Surrogate-model predictions for real and hypothetical materials:

crystal, functional, remark, result
"amorphous Fe-B-Ni-Ga (30 at.% B, 20 at.% Ni and 15 at.% Ga, balance Fe)", ML-DFT-r2SCAN, a learned potential made the glass; the modulus is about 15% above a fully relaxed glass's, modulus of elasticity 158 GPa
"copper scandium oxide (11-20)/lead sesquioxide (10-1) heterostructure, coincidence cell 2", ML-r2SCAN+rVV10 with HSE06 band edges, -, valence band offset of CuScO₂ with respect to Pb₂O₃ 0.80 eV